Ca₂LaAs₆Rh₈Au₄ (R3m) was studied in ML-r²SCAN, where its lowest plasmon equals 14.8 eV.

Within ML-r²SCAN+rVV10, Hg₂SnS (mercury tin sulfide) (P2₁/m) is found to have a lowest plasmon of 12.3 eV.

Within ML-r²SCAN, AuRh2SiP4 (Fmm2) is found to have a lowest plasmon of 20.2 eV.

Within ML-r²SCAN, Sr2Ag3PdAl4 (Cm) is found to have a lowest plasmon of 11.0 eV.

the La-Au-Ga compound LaAuGa₂ (R3m) was studied in ML-r²SCAN, where its lowest plasmon equals 12.6 eV.

the Sc-Pt-In compound Sc₃Pt₁₂In (P4/mmm) was studied in ML-r²SCAN, where its lowest plasmon equals 16.1 eV.

the Pt-In-Al compound Pt₆InAl (P6̄m2) was studied in ML-r²SCAN, where its lowest plasmon equals 21.6 eV.

Within ML-r²SCAN, the La-In-Cu compound LaIn₂Cu₉ (P6₃/mmc) is found to have a lowest plasmon of 11.6 eV.